About these data: all values are estimated by a machine-learned model of the named method and are neither calculated nor measured. Some random noise has been added.

In ML-HSE06, the neutral binding energy (referenced to the two isolated neutral defects, positive if pairing is favoured) associated with a pair of adjacent defects in Ge comprising substitutional Bi and Bi substituting for Ge is 0.2 eV.
System: the Bi/Ge(001) interface with one Ti atom in an interstitial position (remark: an idealized interface); functional: ML-r2SCAN; dopant segregation energy (positive if the dopant prefers the semiconductor interior to every interface site): -0.9 eV.
Density functional theory with ML-HSE06 puts the defect-pair binding energy (all species neutral, positive for attraction) for anatase TiO2 containing Ag occupying one Ti site and Li substituting for Ti as nearest neighbours at -0.3 eV.
For the interface between Co(0001) and rock salt-type TiC(110) containing H at 2/3 monolayer coverage (remark: this method has passed no lab check, and failed one on pairs that react), ML-r2SCAN+rVV10 gives the separation energy per unit area (after relaxation, impurity kept on the side that minimizes the energy) as 2.9 J/m².
The ML-HSE06 functional places the cluster binding energy (isolated neutral vacancy and dopants minus the neutral cluster) for the vacancy-dopant cluster P3ZnV in germanium at 5.0 eV.
For an interface holding Al at 0.17 monolayer coverage between RuAl(110) and MoB(112) (α-MoB structure) (remark: this method has passed no lab check, and failed one on pairs that react), ML-r2SCAN+rVV10 gives the relaxed work of separation (impurity left on the energetically preferred surface) as 3.56 J/m².
Entry for substitutional Be on the Mo site immediately neighbouring a single Mo vacancy in monolayer MoS2: ML-HSE06 defect-pair binding energy (all species neutral, positive for attraction) = about 0.9 eV.
The neutral binding energy (referenced to the two isolated neutral defects, positive if pairing is favoured) that ML-HSE06 assigns to a defect pair in Sc2O3 with one Re atom in place of a host Sc atom next to H on the O sublattice is 0.1 eV.
In the case of a complex of the Hf_i defect and substitutional Mg at nearest-neighbour separation in germanium, the binding energy (drop in energy from two distant neutral defects to one neutral pair) from ML-HSE06 is about 2.0 eV.
For tetragonal SrTiO3 with Sn on the Sr sublattice sitting right next to interstitial W (remark: all defects neutral), the binding energy at the ML-HSE06 level of theory is 2.4 eV.
Note on Hf at an interstitial site immediately neighbouring an extra Zr atom between lattice sites in 4H-SiC: binding energy (separated minus paired, all defects neutral) with ML-HSE06 is 2.5 eV.
ML-HSE06 defect-defect binding energy for C at an interstitial site with a single Ni interstitial as its nearest neighbour in fluorite CeO2 (remark: all defects neutral): about 3.09 eV.
Note that the ML-HSE06 pair binding strength (energy by which the neutral pair lies below its separate neutral constituents) for B substituting for Ge paired with an extra W atom between lattice sites at nearest-neighbour distance in germanium is 1.5 eV.
Density functional theory with ML-r2SCAN+rVV10 puts the relaxed work of adhesion for the Pd(001)-on-SnO2(101) (rutile structure) interface carrying 0.95 ML of H (remark: this method failed a lab check: a work of adhesion's change between two substrates) at 1.56 J/m2.
ML-HSE06 | a vacancy decorated with one N and one Be on adjacent substitutional sites in germanium | overall cluster binding energy (all species neutral, positive when more stable than the fully separated parts) | 2.59 eV
